{"compound": "TiF2", "space_group": "#71", "method": "ML-r²SCAN+rVV10", "m_e* [m₀]": 2.17}
{"compound": "CaY2MgAg2Br12", "space_group": "P212121", "method": "ML-r²SCAN+rVV10", "m_e* [m₀]": 1.92}
{"compound": "LiGdS2O8", "space_group": "Pc", "method": "ML-r²SCAN", "m_e* [m₀]": 47}
{"compound": "Bi(IO3)3", "space_group": "#168", "method": "ML-r²SCAN", "m_e* [m₀]": 1.38}
{"compound": "Mg3Si6As8", "space_group": "#166", "method": "ML-r²SCAN", "m_e* [m₀]": 0.38}
{"compound": "Na3MgO3", "space_group": "#8", "method": "ML-r²SCAN+U", "m_e* [m₀]": 1.11}
{"compound": "BaPbSe2", "space_group": "#11", "method": "ML-r²SCAN+rVV10", "m_e* [m₀]": 0.32}
{"compound": "Rb3KOs2O8", "space_group": "#164", "method": "ML-r²SCAN", "m_e* [m₀]": 9.4}
{"compound": "Ca2YIrO6", "space_group": "#14", "method": "ML-HSE06", "m_e* [m₀]": 2.68}
{"compound": "K2RhCl6", "space_group": "#6", "method": "ML-r²SCAN+rVV10", "m_e* [m₀]": 7.7}
{"compound": "K15Na2La3P4Rh2O26", "space_group": "P-1", "method": "ML-r²SCAN+rVV10", "m_e* [m₀]": 8.4}
{"compound": "MgIn14TcO24", "space_group": "#1", "method": "ML-r²SCAN", "m_e* [m₀]": 0.260}
{"compound": "Sr2VCl6", "space_group": "#12", "method": "ML-r²SCAN+U+rVV10", "m_e* [m₀]": 3.7}
{"compound": "Cs2CeBr6", "space_group": "#2", "method": "ML-r²SCAN+rVV10", "m_e* [m₀]": 48}
{"compound": "C6H4BrNO", "space_group": "#14", "method": "ML-r²SCAN+rVV10", "m_e* [m₀]": 4.9}
{"compound": "MgGaIO6", "space_group": "#150", "method": "ML-r²SCAN", "m_e* [m₀]": 0.42}
{"compound": "MnIn2CrO6", "space_group": "#8", "method": "ML-r²SCAN+U", "m_e* [m₀]": 2.33}
{"compound": "MoNF3", "space_group": "#2", "method": "ML-r²SCAN+rVV10", "m_e* [m₀]": 13.5}
{"compound": "SnGe3Pb4O16", "space_group": "#88", "method": "ML-r²SCAN", "m_e* [m₀]": 0.182}
{"compound": "Ag3SbS3F32", "space_group": "P1", "method": "ML-r²SCAN+rVV10", "m_e* [m₀]": 8.4}
{"compound": "BaSnSCl2", "space_group": "Cmcm", "method": "ML-r²SCAN+rVV10", "m_e* [m₀]": 0.64}
{"compound": "Al3In3SiTe4S4", "space_group": "#1", "method": "ML-r²SCAN+rVV10", "m_e* [m₀]": 0.58}
{"compound": "MgVSiO4", "space_group": "Pnma", "method": "ML-r²SCAN+U", "m_e* [m₀]": 0.47}
{"compound": "BaLu2O4", "space_group": "Imma", "method": "ML-r²SCAN", "m_e* [m₀]": 0.59}